Rough figures, taken from calculations and perturbed at random.

For substitutional Se on the Ge site at the GaAs/Ge(001) interface (areal density 1.55 × 10¹⁴ cm⁻²), the approximate r2SCAN meta-GGA change in the band discontinuities (GaAs minus germanium) is about 0.4 eV.
The energy of the lowest-lying structure found with net charge +1 and pair distance 3.73 Å, referenced to the closest pair obtained with approximate r2SCAN meta-GGA for the complex formed by an indium-for-gallium substitution and an oxygen-for-nitrogen substitution (In_Ga–O_N) in wurtzite gallium(III) nitride is -0.17 eV.
Turning to the complex formed by a boron-for-silicon substitution and an oxygen vacancy (B_Si–V_O) in hafnon (hafnium orthosilicate), the approximate r2SCAN meta-GGA trap level E_t − E_v (0/-1) amounts to about 4.8 eV.
[approximate r2SCAN+rVV10] The rigid work of separation for an As(01-12) contact to single-layer PtSe2 is 0.14 J m⁻².
With approximate r2SCAN meta-GGA, the E(impurity at interface) − E(impurity in bulk Si) for Sb in place of Si at the interface of GaP on Si(001) (0.84×10¹⁴ per cm²) is -0.02 eV.
Going by approximate HSE06 hybrid DFT, the trap level E_t − E_v (-1/-2) for the complex formed by a carbon-for-aluminum substitution and a magnesium-for-aluminum substitution (C_Al–Mg_Al) in alpha-aluminium oxide should be 5.82 eV.
Going by approximate r2SCAN+rVV10 with HSE06 band edges, the electron barrier from TmOI into Li3TaO4 for a C2/c Li3TaO4(001)/P4/nmm TmOI(001) stack (remark: 4f levels left out) should be 1.59 eV.
Approximate r2SCAN meta-GGA trap level E_t − E_v (-3/-4) for a vacancy of O next to a vacancy of O in HfSiO4 (I41/amd): about 5.95 eV.
We consider Cu_i diffusion in ordered ferroelectric HZO (charge state +1), for which the approximate HSE06 hybrid DFT migration barrier height along [1 0 0] is 1.5 eV.
At the approximate HSE06 hybrid DFT level, the E(impurity at interface) − E(impurity in bulk Si) for S in place of Ge or Si at the interface of Si on Si0.75Ge0.25(001) (1.66×10¹⁴ per cm²) (remark: the alloy is an ordered stand-in) is about -0.05 eV.
